formula & symmetry & case & functional & remark & result \\
\hline
NaLiTbYTe₄ & C2 & - & ML-HSE06 with spin-orbit coupling where it matters, averaged at 300 K & - & direction-averaged hole mass from HSE06 0.49 m_e \\
amorphous Al59Zr26Ti15 oxide & - & - & ML-r2SCAN+rVV10 & a learned potential made the glass & E-modulus 146 GPa \\
GdNiAsO (103) surface & P4/nmm & - & ML-r²SCAN & - & surface energy per unit area 0.96 J/m^2 \\
Ca₃BaO₃Se & Pm3̄m & - & ML-r2SCAN+rVV10 & - & formation energy -2.87 eV/atom \\
LiCaAs & P4/nmm & calcium vacancy, in the growth that favours it most & ML-r2SCAN+rVV10 with HSE06 band edges & further charges may be stable & defect formation energy with EF halfway between the VBM and CBM 1.07 eV \\
hexagonal Ta₄AlC₃(0001) on B2 SmRh(110) & - & - & ML-r2SCAN+rVV10 & this method failed a lab check & interfacial work of separation 3.51 J/m^2 \\
Cu2CdGeSe2S2 & Fmm2 & B on Ge's site & ML-r2SCAN with HSE06 band edges & further charges may be stable & (0/−) level relative to the valence band maximum 0.04 eV \\
monoclinic Bi₂In₄S₉(100) grown on hexagonal ZnS(101̄0) [4H polytype] & - & - & ML-r2SCAN+rVV10 with HSE06 band edges & - & valence band offset (Bi₂In₄S₉ relative to ZnS) -0.61 eV \\
hexagonal Ti(0001)/tetragonal BaTiO₃(110) & - & - & ML-r2SCAN+rVV10 with HSE06 band edges & this method failed a lab check & electron injection barrier -0.01 eV \\
SrSc₈Si₉ (151) surface & Cmcm & - & ML-r²SCAN & - & surface energy per unit area 1.15 J/m^2 \\
Zn₃TePo₂ & Cc & interstitial polonium, in the growth that favours it most & ML-r2SCAN+rVV10 with HSE06 band edges & further charges may be stable & defect formation energy with EF halfway between the VBM and CBM 2.63 eV \\
amorphous Ta65Ti30Hf5 oxide & - & - & ML-r2SCAN+rVV10 & a learned potential made the glass & formation energy -3.13 eV/atom \\
La₃Lu₅Zn₄ & Pm & - & ML-r²SCAN & - & shear modulus μ 26.4 GPa \\
H₂RbCd₂F₇ & I4/mmm & - & ML-HSE & - & estimated energy gap 6.03 eV \\
cubic Ge(100) on t-HfO₂(100) & - & - & ML-r2SCAN+rVV10 & this method failed a lab check & interfacial work of separation 1.09 J/m^2 \\
Rb9Ce6Mg2Tl3Se20 & C2/m & - & ML-r2SCAN+rVV10 & - & B0 32.4 GPa \\
ordered AgIn₀.₅Ga₀.₅TeS (021) surface & P1̄ & - & ML-r2SCAN+rVV10 & - & surface energy per unit area 0.41 J/m^2 \\
Na impurity in Ag at T = 800 K & - & - & ML-r²SCAN & - & ΔG_seg (bulk → GB) -0.24 eV \\
Sb₄GaTiS₄ (310) surface & I4/m & - & ML-GGA-PBEsol & - & work function Φ 4.63 eV \\
B impurity in Rh at T = 650 K & - & - & ML-r²SCAN & - & ΔG_seg (bulk → GB) -1.17 eV \\
non-crystalline Nb–Te–S (16 at.% Nb, 52 at.% Te and 32 at.% S) & - & - & ML-r²SCAN & a learned potential made the glass & εs 25.0 \\
NiFeO(VO4) & Pnma & - & ML-r2SCAN+U and HSE06 & - & total (electronic + ionic) dielectric constant 12.5 \\
Ga₀.₆₈₇₅Al₀.₃₁₂₅P/Al₀.₀₆₂₅Ga₀.₉₃₇₅P₀.₉₃₇₅Sb₀.₀₆₂₅, (110) orientation, at the in-plane lattice constant of GaAs & - & - & ML-HSE06+SOC & this method failed a lab check & conduction band offset (Al₀.₀₆₂₅Ga₀.₉₃₇₅P₀.₉₃₇₅Sb₀.₀₆₂₅ relative to Al₀.₃₁₂₅Ga₀.₆₈₇₅P) 0.06 eV \\
non-crystalline AlScMgOx (Al:Sc:Mg = 56:23:21) & - & - & ML-r²SCAN & a learned potential made the glass & estimated bandgap with tail states 4.05 eV \\
non-crystalline Ge–Sb–Se (44 at.% Ge, 38 at.% Sb and 18 at.% Se) & - & - & ML-r2SCAN with HSE06's shift & a learned potential made the glass; this method failed a lab check & estimated optical band gap (Tauc) 0.27 eV \\
Hf3Al2CuO10 & P-3m1 & - & ML-HSE & - & high-frequency dielectric constant 3.95 \\
Sc₄As₃Se (100) surface & Cmmm & - & ML-r2SCAN+rVV10 & - & surface energy per unit area 0.85 J/m^2 \\
Co₃S₄ (tricobalt tetrasulfide) & C2/m & neutral cobalt vacancy, Co-rich & ML-r²SCAN & - & defect formation energy 1.59 eV \\
rhombohedral RbLuO₂(0001) on trigonal MgBe₂N₂(0001) & - & - & ML-r2SCAN+rVV10 & this method failed a lab check & interfacial work of separation 0.17 J/m^2 \\
Ti3Re2In & P4/mmm & (001) surface & an ML model of the study of adsorption in HSE06 (starting from r2SCAN+rVV10's structures) & - & HSE06 ΔE_ads(S) -3.47 eV \\
Tl5ZnGa3GeSe13 & P-6m2 & - & ML-r²SCAN & - & r2SCAN-calculated ε_inf 8.1 \\
Pd₆SnTeS & I4mm & - & ML-r²SCAN & - & shear modulus μ 32.7 GPa \\